ML-DFT-r2SCAN predicts that CaIrPdAu10 (R-3m) has a worst-axis ρ0λ of 20.1 ×10⁻¹⁶ Ω m².
ML-r2SCAN+rVV10 gives Ta2TcS6 (C2/m) a worst-axis ρ0λ of 337 ×10⁻¹⁶ Ω m².
ML-r2SCAN+rVV10 gives arsenic monosulfide (AsS) (I4/mmm) a worst-axis ρ0λ of 181 ×10⁻¹⁶ Ω m².
ML-DFT-r2SCAN predicts that LaTaRu2 (P4/mmm) has a worst-axis ρ0λ of 14.8 ×10⁻¹⁶ Ω m².
ML-DFT-r2SCAN predicts that Nb2Se2Te (P21/m) has a worst-axis ρ0λ of 91 ×10⁻¹⁶ Ω m².
ML-DFT-r2SCAN gives Sr7Ti5 (C2/m) a worst-axis ρ0λ of 111 ×10⁻¹⁶ Ω m².
ML-DFT-r2SCAN predicts that Ca2Cu3NiP4 (P1) has a worst-axis ρ0λ of 30.4 ×10⁻¹⁶ Ω m².
ML-DFT-r2SCAN gives copper nickel tin sulfide (Cu2NiSnS4) (I-42m) a worst-axis ρ0λ of 141 ×10⁻¹⁶ Ω m².
ML-DFT-r2SCAN gives LaCuAlSi2 (I-4m2) a worst-axis ρ0λ of 18.7 ×10⁻¹⁶ Ω m².
ML-r2SCAN+rVV10 gives Zr2Se3 (R-3) a worst-axis ρ0λ of 79 ×10⁻¹⁶ Ω m².
ML-DFT-r2SCAN gives SrPd3Bi2 (C2/m) a worst-axis ρ0λ of 37.6 ×10⁻¹⁶ Ω m².
ML-DFT-r2SCAN gives Ti5InSn4 (P4/mmm) a worst-axis ρ0λ of 56 ×10⁻¹⁶ Ω m².
ML-DFT-r2SCAN gives CaMgPt2N2 (P-4m2) a worst-axis ρ0λ of 107 ×10⁻¹⁶ Ω m².
ML-DFT-r2SCAN predicts that Pr3CuIn3Ge2 (P-62m) has a worst-axis ρ0λ of 30.7 ×10⁻¹⁶ Ω m².
ML-DFT-r2SCAN gives AgBiSi (Pnma) a worst-axis ρ0λ of 106 ×10⁻¹⁶ Ω m².
ML-r2SCAN+rVV10 predicts that As10Se3 (R-3m) has a worst-axis ρ0λ of 163 ×10⁻¹⁶ Ω m².
ML-DFT-r2SCAN predicts that Ga2Ir3Pd3Au2 (Cm) has a worst-axis ρ0λ of 27.7 ×10⁻¹⁶ Ω m².
ML-r2SCAN+rVV10 gives K2Sc2Bi2S (I4/mmm) a worst-axis ρ0λ of 219 ×10⁻¹⁶ Ω m².
ML-DFT-r2SCAN gives ZrNb2Co9 (R-3m) a worst-axis ρ0λ of 16.9 ×10⁻¹⁶ Ω m².
ML-DFT-r2SCAN gives Ag2Cd3Al (P6_3/mmc) a worst-axis ρ0λ of 16.7 ×10⁻¹⁶ Ω m².
ML-DFT-r2SCAN gives Sc6Ag5Bi (Immm) a worst-axis ρ0λ of 21.8 ×10⁻¹⁶ Ω m².
ML-DFT-r2SCAN gives LaSr6 (P-1) a worst-axis ρ0λ of 70 ×10⁻¹⁶ Ω m².
ML-DFT-r2SCAN predicts that Mo2PtNi6 (I4/m) has a worst-axis ρ0λ of 15.7 ×10⁻¹⁶ Ω m².
ML-r2SCAN+rVV10 predicts that SrSb3Te6 (P2_1/m) has a worst-axis ρ0λ of 209 ×10⁻¹⁶ Ω m².